Machine-learning estimates, not calculations

formula & symmetry & case & theory & remark & result \\
\hline
wurtzite gallium nitride & - & complex of S on the N site and a Ga vacancy defect & surrogate HSE06 hybrid DFT & - & binding energy (positive means attraction) for Fermi level at the valence band maximum 1.11 eV \\
B1 magnesium oxide & - & complex of P on the Mg site and a H interstitial & surrogate HSE06 hybrid DFT & shallow levels aren't counted & (4+/2+) defect level above the top of the valence band 2.12 eV \\
cubic Y2O3 & Ia-3 & N on O's site next to Na on Y's site & ML-estimated HSE06 hybrid DFT & shallow levels aren't counted & (3+/2+) defect level above the top of the valence band 0.63 eV \\
molybdenite (molybdenum disulfide) & P6$_3$/mmc & complex of Se on the S site and a Fe interstitial & estimated HSE06 hybrid DFT & shallow levels aren't counted & (2+/+) defect level above the top of the valence band 0.38 eV \\
rutile germanium dioxide & P4$_2$/mnm & complex of As on the Ge site and Na on the Ge site & estimated HSE06 hybrid DFT & - & binding energy (positive means attraction) for neutral pair from neutral constituents 3.85 eV \\
sapphire (alumina) & - & complex of an O vacancy defect and a Cu interstitial & ML-HSE06 hybrid DFT & shallow levels aren't counted & (2+/+) defect level above the top of the valence band 3.01 eV \\
diamond (carbon) & - & complex of substitutional Be and substitutional Pd & surrogate HSE06 hybrid DFT & - & binding energy (positive means attraction) for (Be$_{C}$-Pd$_{C}$)$^{2-}$ formed from Be$_{C}^{2-}$ + Pd$_{C}^{0}$ 1.5 eV \\
zinc blende Si$_{0.5}$Ge$_{0.5}$ & - & complex of vanadium on the Ge site and a Si vacancy defect, ordered alloy & estimated HSE06 hybrid DFT & shallow levels aren't counted & (0/-) defect level above the top of the valence band 0.44 eV \\
SiC & F-43m & Co migration by the interstitial mechanism, 3C, charge +1 & ML-estimated r2SCAN meta-GGA & - & migration barrier 2.77 eV \\
m-zirconia & - & complex of Ga on the Zr site and Se on the O site & surrogate HSE06 hybrid DFT & - & binding energy (positive means attraction) for neutral pair from neutral constituents 2.16 eV \\
cubic cuprous oxide (Cu$_2$O) & Pn$\bar{3}$m & complex of As on the O site and Cl on the O site & surrogate HSE06 hybrid DFT & - & binding energy (positive means attraction) for neutral pair from neutral constituents 1.15 eV \\
ferroelectric orthorhombic hafnium oxide & - & complex of Be on the Hf site and an O vacancy defect & ML-predicted HSE06 hybrid DFT & - & binding energy (positive means attraction) for Fermi level at the conduction band minimum -0.27 eV \\
c-indium oxide & - & complex of Be on the In site and Ge on the In site & estimated HSE06 hybrid DFT & - & binding energy (positive means attraction) for neutral pair from neutral constituents 1.9 eV \\
alpha-quartz silica & P3$_2$21 & complex of a Si vacancy defect and a H interstitial & estimated HSE06 hybrid DFT & - & binding energy (positive means attraction) for neutral pair from neutral constituents 4.84 eV \\
rhombohedral lanthanum aluminate (LaAlO$_3$) & R$\bar{3}$c & diffusion of interstitial Se, rhombohedral, -2 charge state & surrogate r2SCAN meta-GGA & - & migration barrier 1.39 eV \\
diamond-cubic germanium & Fd$\bar{3}$m & complex of substitutional In and a Be interstitial & ML-HSE06 hybrid DFT & shallow levels aren't counted & (+/-) defect level below the bottom of the conduction band 0.06 eV \\